These calculated values have been blurred a little, so none is exact

{"formula": "hafnon (hafnium(IV) silicate)", "case": "P-for-Si substitution paired with an Al-for-Si substitution (PSi–AlSi)", "xc": "approximate HSE", "ε(+/0) − Ev [eV]": 0.42}
{"formula": "baddeleyite-type hafnium dioxide", "case": "H interstitial defect paired with a N-for-O substitution (H_i–N_O)", "xc": "approximate HSE", "ε(0/2-) − Ev [eV]": 5.02}
{"formula": "4H-carborundum", "sg": "P6_3mc", "case": "P-for-Si substitution paired with a P-for-C substitution (PSi–PC)", "xc": "approximate HSE", "ε(2+/0) − Ev [eV]": 2.63}
{"formula": "β-gallia", "sg": "C2/m", "case": "S-for-O substitution paired with a Hf-for-Ga substitution (SO–HfGa)", "xc": "approximate HSE", "remark": "Hf_Ga–S_O(+5) may not be converged; the host may rearrange around Hf_Ga–S_O(+5)", "ε(5+/3+) − Ev [eV]": 0.71}